Surrogate-model predictions for materials that may not exist (not simulated directly):

[ML-HSE06+SOC] In0.1875Ga0.8125As/Zn0.25Cd0.4375Mg0.3125Se on In0.625Al0.375As(001): predicted second layer's gap = 2.1 eV
[ML-HSE06+SOC] Hg0.125Zn0.875Se/ZnTe on InP(001): predicted second layer's gap = 2.0 eV
[ML-HSE06+SOC] interface of In0.3125Ga0.6875Sb with AlSb grown on InP(001): predicted second layer's gap = 1.1 eV
[ML-HSE06+SOC] interface of AlAs0.6875Sb0.3125 with In0.3125Al0.6875As grown on InP(001): predicted second layer's gap = 1.7 eV